crystal  theory  remark  electron injection barrier [eV]
amorphous Al0.6Ho0.4O1.5 on monolayer MoSe2  ML-r²SCAN with hybrid band edges  a learned potential made the glass; this method failed a lab check; 4f levels left out  2.43
film of amorphous Sr0.8La0.2O1.1 on AlGaAs2  ML-r²SCAN with hybrid band edges  a learned potential made the glass; this method failed a lab check  0.61